Note: every value here is a machine-learned estimate of the named method's result; none was calculated or measured. Some random noise has been added.

Next is the Y–Se complex (Y_{Si}–Se_{Si}) in diamond cubic Si, where ML-HSE06 puts the binding energy (positive if they attract) (between neutral defects) at 2.38 eV.
Next is a layer of CuZn(110) on a substrate of rock salt-structured TaN(001) with N at 5.2 atoms per nm² sandwiched between them (remark: this method has passed no lab check, and failed one on pairs that react), where ML-r²SCAN+rVV10 puts the relaxed separation work (lower of the values for leaving the impurity on the film or on the substrate) at 2.0 J m-2.
Here the binding energy of the complex (energy released on pairing) for neutral defects for the calcium–niobium complex (Ca(Si)–Nb(Si)) in diamond cubic silicon (Fd-3m, no. 227) is given by ML-HSE06 as 3.1 eV.
The relaxed work of separation (cost per unit area of detaching the film, with the impurity on the more favourable face) obtained with ML-r2SCAN for Ni(111) on ZrSiO<sub>4</sub>(101) with 8.5 C atoms per square nanometre where the two meet (remark: not checked against measurements) is 0.9 J m-2.
Property: neutral binding energy (referenced to the two isolated neutral defects, positive if pairing is favoured); system: the Si_W substitutional defect and a single Ni adatom on neighbouring sites in 1L-WSe<sub>2</sub>; ML-HSE06 value: 3.4 eV.
System: a Na–Ti defect pair (Na_Zn–Ti_i) in cubic ZnTe; functional: ML-HSE06; binding energy (positive if they attract) (between neutral defects): 2.6 eV.
We consider C_O-Ti_i in alpha-Al2O3 (R-3c), for which the ML-HSE06 binding energy of the complex (isolated defects minus complex) for neutral defects is about 7.6 eV.
We consider a defect pair of Y on the Ga site and Bi on the Sb site (Y_Ga–Bi_Sb) in GaSb-I, for which the ML-HSE06 E_b for neutral pair from neutral constituents (energy released on pairing) is about 0.3 eV.
The ML-HSE06 prediction for the binding energy (positive if they attract) (between neutral defects) of the cobalt–boron complex (Co$_{Si}$–B$_{i}$) in zinc-blende SiGe (ordered alloy phase) is about 2.45 eV.
Evaluating the dopant segregation energy (positive if the dopant prefers the semiconductor interior to every interface site) for one Mn atom in an interstitial position at the plane of contact between Ru and SiGe(100) (remark: an idealized interface) with ML-r2SCAN gives -2.17 eV.
Turning to Li(110)/Ta<sub>2</sub>C(0001) with N at an areal density of 13.8 nm^-2 between film and substrate (remark: this method has passed no lab check, and failed one on pairs that react), the ML-r²SCAN+rVV10 interfacial work of separation amounts to about 4.24 J m-2.
In ML-HSE06, the binding energy (positive if they attract) (between neutral defects) associated with interstitial Na paired with interstitial Co in α-germanium is 0.71 eV.
Result for a substitutional As atom at the plane of contact between Cr (bcc) and SiGe(100) (remark: an idealized interface), ML-r2SCAN level, dopant segregation energy: -1.4 eV.
Method: ML-HSE06; property: pair binding energy for neutral pair from neutral constituents (positive means attraction); structure: the Na_Ge–Ta_Ge pair in α-quartz GeO₂ (P3₁21, #152); value: 3.39 eV.
For the complex binding energy for neutral pair from neutral constituents (energy cost of separating the pair) for an As-for-O substitution paired with a vacancy on the O sublattice in ZnO, the ML-HSE06 value is 1.1 eV.
